Machine-learning estimates for possibly hypothetical materials (not simulated directly):

Within ML-r2SCAN+rVV10 with HSE06 band edges, monolayer Bi2Se3 on Ta(100) (remark: this method failed a lab check) is found to have an n-SBH of -0.45 eV.
MoSSe monolayer (Se side down) supported on Pb(100) was studied in ML-r2SCAN+rVV10 with HSE06 band edges (remark: this method failed a lab check), where its n-SBH equals 0.64 eV.
Within ML-r2SCAN+rVV10 with HSE06 band edges, InSe monolayer supported on Pt(100) (remark: this method failed a lab check) is found to have an n-SBH of 0.64 eV.
PdS2 monolayer supported on Mo(100) was studied in ML-r2SCAN+rVV10 with HSE06 band edges (remark: this method failed a lab check), where its n-SBH equals 1.30 eV.
HfSe2 monolayer supported on Au(110) was studied in ML-r2SCAN+rVV10 with HSE06 band edges (remark: this method failed a lab check), where its n-SBH equals 0.23 eV.
Within ML-r2SCAN+rVV10 with HSE06 band edges, monolayer h-BN on AuAl2(111) (remark: this method failed a lab check) is found to have an n-SBH of 2.41 eV.
Within ML-r2SCAN+rVV10 with HSE06 band edges, Bi2Te3 monolayer supported on Pd(100) (remark: this method failed a lab check) is found to have an n-SBH of -0.38 eV.
Within ML-r2SCAN+rVV10 with HSE06 band edges, monolayer SnO on Zn(10-10) (remark: this method failed a lab check) is found to have an n-SBH of 1.80 eV.
monolayer MoSi2N4 on TaN(110) was studied in ML-r2SCAN+rVV10 with HSE06 band edges (remark: this method failed a lab check), where its n-SBH equals -0.01 eV.
ZrNCl monolayer supported on TaSe2 was studied in ML-r2SCAN+rVV10 with HSE06 band edges (remark: this method failed a lab check), where its n-SBH equals 0.99 eV.
Within ML-r2SCAN+rVV10 with HSE06 band edges, α-In2Se3 monolayer (tetrahedral In down) supported on ZrN(100) (remark: this method failed a lab check) is found to have an n-SBH of -0.02 eV.
Within ML-r2SCAN+rVV10 with HSE06 band edges, α-In2Se3 monolayer (tetrahedral In down) supported on PdTe2 (remark: this method failed a lab check) is found to have an n-SBH of 0.70 eV.
GeSe monolayer supported on VN(100) was studied in ML-r2SCAN+rVV10 with HSE06 band edges (remark: this method failed a lab check), where its n-SBH equals 0.42 eV.
SnSe monolayer supported on graphite was studied in ML-r2SCAN+rVV10 with HSE06 band edges (remark: this method failed a lab check), where its n-SBH equals 1.34 eV.
Within ML-r2SCAN+rVV10 with HSE06 band edges, WS2 monolayer supported on As(0001) (remark: this method failed a lab check) is found to have an n-SBH of 0.55 eV.
Within ML-r2SCAN+rVV10 with HSE06 band edges, monolayer α-In2Se3 (tetrahedral In down) on Ru(10-10) (remark: this method failed a lab check) is found to have an n-SBH of 0.24 eV.
Bi2Se3 monolayer supported on W(110) was studied in ML-r2SCAN+rVV10 with HSE06 band edges (remark: this method failed a lab check), where its n-SBH equals -0.43 eV.
Within ML-r2SCAN+rVV10 with HSE06 band edges, WSe2 monolayer supported on RhTe2 (remark: this method failed a lab check) is found to have an n-SBH of 1.26 eV.
monolayer SnS on ZrC(100) was studied in ML-r2SCAN+rVV10 with HSE06 band edges (remark: this method failed a lab check), where its n-SBH equals 1.19 eV.
α-In2Se3 monolayer (tetrahedral In down) supported on WSi2(110) was studied in ML-r2SCAN+rVV10 with HSE06 band edges (remark: this method failed a lab check), where its n-SBH equals 0.15 eV.
Within ML-r2SCAN+rVV10 with HSE06 band edges, ZrS3 monolayer supported on ZrSiTe (remark: this method failed a lab check) is found to have an n-SBH of 0.29 eV.
Within ML-r2SCAN+rVV10 with HSE06 band edges, ZrNCl monolayer supported on Os(10-10) (remark: this method failed a lab check) is found to have an n-SBH of 0.21 eV.
Within ML-r2SCAN+rVV10 with HSE06 band edges, monolayer ZrS2 on Bi(0001) (remark: this method failed a lab check) is found to have an n-SBH of 0.25 eV.
monolayer ZrNCl on IrTe2 was studied in ML-r2SCAN+rVV10 with HSE06 band edges (remark: this method failed a lab check), where its n-SBH equals 0.45 eV.
GaTe monolayer supported on Ag(111) was studied in ML-r2SCAN+rVV10 with HSE06 band edges (remark: this method failed a lab check), where its n-SBH equals 0.42 eV.
monolayer GeSe on Nb(110) was studied in ML-r2SCAN+rVV10 with HSE06 band edges (remark: this method failed a lab check), where its n-SBH equals 0.99 eV.
Within ML-r2SCAN+rVV10 with HSE06 band edges, monolayer MoTe2 on PdTe2 (remark: this method failed a lab check) is found to have an n-SBH of 0.84 eV.
Within ML-r2SCAN+rVV10 with HSE06 band edges, monolayer GaS on Ir(111) (remark: this method failed a lab check) is found to have an n-SBH of 0.92 eV.
MoSe2 monolayer supported on Ir(111) was studied in ML-r2SCAN+rVV10 with HSE06 band edges (remark: this method failed a lab check), where its n-SBH equals 0.90 eV.
Within ML-r2SCAN+rVV10 with HSE06 band edges, ZrSe2 monolayer supported on TiN(110) (remark: this method failed a lab check) is found to have an n-SBH of 0.21 eV.
arsenene monolayer supported on Ni(111) was studied in ML-r2SCAN+rVV10 with HSE06 band edges (remark: this method failed a lab check), where its n-SBH equals 0.86 eV.
Within ML-r2SCAN+rVV10 with HSE06 band edges, GeS monolayer supported on RuO2(110) (remark: this method failed a lab check) is found to have an n-SBH of 1.50 eV.